Surrogate-model predictions

- Ca(111) deposited on LaSn₃(100): ML-r2SCAN+rVV10 work of separation 1.9 J m⁻²
- SrHg(100) deposited on BaTe₃(001): ML-r2SCAN+rVV10 (remark: this method failed a lab check: work of separation) work of separation 2.24 J m⁻²
- Cd(101̄0) deposited on NbP(001): ML-r2SCAN+rVV10 work of separation 2.72 J m⁻²
- P4/nmm HfSiS(001) on C2/m Al2O3(100): ML-r2SCAN+rVV10 (remark: this method failed a lab check: work of separation) work of separation 0.37 J m⁻²